Machine-learning estimates, not calculations

| compound | functional | remark | work of separation [J m⁻²] |
|---|---|---|---|
| hexagonal C (0001) deposited on rhombohedral GeTe (11-20) | ML-estimated r²SCAN+rVV10 | this method failed a lab check: work of separation | 0.32 |
| Sr (111)/ZrO2-terminated cubic perovskite-type BaZrO3 (001) interface | ML-estimated r²SCAN+rVV10 | this method failed a lab check: a work of adhesion's change between two substrates | 1.18 |
| P6/mmm YCu5(0001) on R-3m LiPb(11-20) | ML-estimated r²SCAN+rVV10 | - | 1.83 |
| Fm-3m Tl2PtCl6(111) on R-3m Bi2Te3(0001) | ML-estimated r²SCAN+rVV10 | - | 0.26 |
| orthorhombic Cu3Sn (021) deposited on monoclinic MoTe2 (001) | ML-estimated r²SCAN+rVV10 | - | 0.71 |
| cubic Al (100) deposited on cubic CoCr2O4 (100) | ML-estimated r²SCAN+rVV10 | this method failed a lab check: work of separation | 2.61 |
| hexagonal Ru (10-10) deposited on orthorhombic LaAsTe (001) | ML-estimated r²SCAN+rVV10 | this method failed a lab check: work of separation | 2.27 |
| hexagonal Yb3Si5 (10-11) deposited on orthorhombic BaZnF4 (010) | ML-estimated r²SCAN+rVV10 | this method failed a lab check: work of separation | 0.71 |
| cubic TiRe (110) deposited on cubic LaNi2 (100) | ML-estimated r²SCAN+rVV10 | - | 3.79 |
| cubic YZn (100) deposited on rhombohedral TlSbTe2 (11-20) | ML-estimated r²SCAN+rVV10 | this method failed a lab check: work of separation | 2.26 |
| cubic Al (100) deposited on cubic Rb2Se (111) | ML-estimated r²SCAN+rVV10 | this method failed a lab check: work of separation | 0.26 |
| cubic SrPd2 (100) deposited on monoclinic Al2O3 (100) | ML-estimated r²SCAN+rVV10 | this method failed a lab check: work of separation | 0.83 |
| Pm-3n W(111) on Cmcm HfSi2(010) | ML-estimated r²SCAN+rVV10 | - | 4.91 |
| P63/mmc Pr(0001) on R-3m CdCl2(0001) | ML-estimated r²SCAN+rVV10 | this method failed a lab check: work of separation | 1.14 |
| cubic Nb (110) deposited on tetragonal SrWO4 (101) | ML-estimated r²SCAN+rVV10 | this method failed a lab check: work of separation | 0.98 |
| P-3m1 HfTe2(0001) on Pnma PdGe(111) | ML-estimated r²SCAN+rVV10 | - | 0.92 |
| tetragonal MnO2 (100) deposited on tetragonal PbTiO3 (100) | ML-estimated r²SCAN+rVV10 | - | 1.31 |
| cubic TiPtSn (100) deposited on tetragonal TmOI (001) | ML-estimated r²SCAN+rVV10 | - | 0.54 |
| cubic Al (111) deposited on cubic Co2MnSi (111) | ML-estimated r²SCAN+rVV10 | - | 4.07 |
| tetragonal CoPt (101) deposited on monoclinic YTaO4 (010) | ML-estimated r²SCAN+rVV10 | this method failed a lab check: work of separation | 0.74 |
| cubic NdMg2 (111) deposited on hexagonal GaN (0001)B | ML-estimated r²SCAN+rVV10 | this method failed a lab check: work of separation | 3.62 |
| I4/mmm In(001) on P63/mmc Zr(0001) | ML-estimated r²SCAN+rVV10 | - | 2.55 |
| cubic PrCd (110) deposited on cubic TmNiSb (110) | ML-estimated r²SCAN+rVV10 | this method failed a lab check: work of separation | 1.99 |
| trigonal Ag2F (01-11) deposited on orthorhombic Ca2Ge (001) | ML-estimated r²SCAN+rVV10 | this method failed a lab check: work of separation | 2.53 |
| orthorhombic CrB (010) deposited on trigonal CaSb2O6 (10-12) | ML-estimated r²SCAN+rVV10 | this method failed a lab check: work of separation | 2.56 |
| I4/mmm Y2BiO2(103) on I4/mmm Pt2Si(100) | ML-estimated r²SCAN+rVV10 | - | 1.79 |
| cubic Ta (100) deposited on cubic LaPt2 (111) | ML-estimated r²SCAN+rVV10 | - | 3.33 |
| Pt (001)/molybdenum disilicide-type WSi2 (110) interface | ML-estimated r²SCAN+rVV10 | this method has passed no lab check, and failed one on pairs that react | 4.81 |
| cubic Cs (100) deposited on cubic PbSe (100) | ML-estimated r²SCAN+rVV10 | this method failed a lab check: work of separation | 0.49 |
| I4/mcm Ta5Ge3(110) on I4/mmm TiGa3(101) | ML-estimated r²SCAN+rVV10 | - | 3.98 |
| tetragonal MnPd (101) deposited on cubic AgCl (100) | ML-estimated r²SCAN+rVV10 | this method failed a lab check: work of separation | 1.53 |
| Fm-3m NaCl(110) on Pnma CaSnO3(001) | ML-estimated r²SCAN+rVV10 | - | 0.98 |